Estimates, from a fitted model

Hint: BrCdI has an ML-estimated highest phonon frequency of 156 wavenumbers.
Yes — the room-temperature ML-estimated band gap of AsGaS9Y4 is 2.67 electron volts.
The ML-estimated Knoop hardness of tantalum dinitride lies near 30.3 GPa.
The ML-estimated unit-cell parameter c of AgGaGeO4 (space group R-3) is 8.15 Å.
Input parameters for PbRuSm (space group P6_3/mmc, no. 194): ML-estimated lattice constant c = 10.8 Å
What's the ML-estimated Debye temperature of LuPt6Sn6 (P6/mmm)? It's 230 K.
Under ambient conditions, GaPtTe has an ML-estimated melting point of 1199 K.
Panel (b): CoGa4Sn, room-temperature ML-estimated θ_D 380 K.
CsO9TaZr3 shows an ML-estimated volume per atom of around 15.2 Å³.
The ML-estimated fundamental gap of In2K3P3S12 at room temperature is 2.25 electron volts.
The ML-estimated thermal conductivity κ of Ge21S8, for what it's worth, is 0.0160 W/(cm K).
Table 1. Selected properties of AlGeNTi3. ML-estimated bulk modulus: 167 GPa